Estimated by a model fitted to DFT

Formula; Method; Interfacial work of separation [J/m^2]
orthorhombic RbO(001) on top of spinel ZnRh2O4(110); ML-predicted r2SCAN+rVV10; 1.12